Approximate values: calculated results with some random noise added.

We report the approximate PBE0 transition level ε(-/2-) measured from the VBM for silicon at the hafnium position paired with scandium at the hafnium position in monoclinic HfO2 (P21/c, no. 14) as 5.01 eV.
Question: For magnesium at the boron position paired with a boron-on-nitrogen antisite in h-BN (P63/mmc, no. 194) (remark: B_N–Mg_B(+3) may not be converged), what is the transition level ε(3+/2+) measured from the VBM in approximate PBE0? Answer: 1.8 eV.
Entry for magnesium at the aluminum position paired with germanium at the aluminum position in AlN: approximate r2SCAN meta-GGA transition level ε(+/0) measured from the VBM = -0.46 eV.
Evaluating the transition level ε(+/0) measured from the VBM for titanium at the aluminum position paired with silicon at the aluminum position in AlN with approximate PBE0 gives 4.73 eV.
When Y on Hf's site next to interstitial H in HfSiO4 (I41/amd) is treated with approximate PBE0, the transition level ε(+/0) measured from the VBM is about 0.6 eV.
In approximate HSE06 hybrid DFT, the transition level ε(2+/0) measured from the VBM associated with magnesium at the titanium position paired with gallium at the titanium position in rutile TiO2 (P42/mnm, no. 136) (remark: sensitive to the host's soft mode; the host may rearrange around Ga_Ti–Mg_Ti(+2); Ga_Ti–Mg_Ti(0) may not be converged) is 0.56 eV.
